Machine-learning estimates, not calculations

With estimated r2SCAN+rVV10, we obtain for Fm-3m Al(100) on R-3 MgPSe3(0001) (remark: this method failed a lab check: work of separation) an ideal work of separation (W_sep) of 0.3 J/m².

With estimated r2SCAN+rVV10, we obtain for the Pd(110)/Ag2F(01-11) interface an ideal work of separation (W_sep) of 2.04 J/m².

With estimated r2SCAN+rVV10, we obtain for I41md NbP(001) on C2/m TaTe2(20-1) an ideal work of separation (W_sep) of 2.11 J/m².

Calculations on the ScPt(110)/SrWO4(001) interface with estimated r2SCAN+rVV10 (remark: this method failed a lab check: work of separation) yield an ideal work of separation (W_sep) of 1.22 J/m².

Calculations on P4/mbm Nb3B2(111) on P6/mmm LaCu2(10-10) with estimated r2SCAN+rVV10 yield an ideal work of separation (W_sep) of 3.47 J/m².

With estimated r2SCAN+rVV10, we obtain for Sr(111) in contact with BaF2(111) (remark: this method failed a lab check: a work of adhesion's change between two substrates) a separation work of 0.53 J/m².

With estimated r2SCAN+rVV10, we obtain for the Mg(10-11)/SrAg5(10-10) interface an ideal work of separation (W_sep) of 1.72 J/m².

Calculations on the CaAl4O7(100)/CuAlTe2(001) interface with estimated r2SCAN+rVV10 yield an ideal work of separation (W_sep) of 0.46 J/m².

Calculations on the Bi(01-15)/YOF(0001) interface with estimated r2SCAN+rVV10 (remark: this method failed a lab check: work of separation) yield an ideal work of separation (W_sep) of 0.19 J/m².

Calculations on Pd(111) on V-ended V2AlC(0001) (211 MAX structure) with estimated r2SCAN+rVV10 (remark: this method has passed no lab check, and failed one on pairs that react) yield a separation work of 5.37 J/m².

With estimated r2SCAN+rVV10, we obtain for the Ta3N5(110)/GdScO3(110) interface an ideal work of separation (W_sep) of 1.87 J/m².

Calculations on Fm-3m Cs2PtCl6(100) on I-42d SiO2(110) with estimated r2SCAN+rVV10 yield an ideal work of separation (W_sep) of 0.8 J/m².

With estimated r2SCAN+rVV10, we obtain for P-3m1 NiTe2(0001) on R-3m Ba3Nb2O8(0001) (remark: this method failed a lab check: work of separation) an ideal work of separation (W_sep) of 0.3 J/m².

With estimated r2SCAN+rVV10, we obtain for Pbcn FeAl3Si2(110) on R-3c TeO3(0001) (remark: this method failed a lab check: work of separation) an ideal work of separation (W_sep) of 5.51 J/m².

Calculations on the Zr(10-10)/ZrPtGe(001) interface with estimated r2SCAN+rVV10 yield an ideal work of separation (W_sep) of 3.87 J/m².

With estimated r2SCAN+rVV10, we obtain for Pm-3m TbMg(110) on P6/mmm BaAg5(11-21) an ideal work of separation (W_sep) of 1.76 J/m².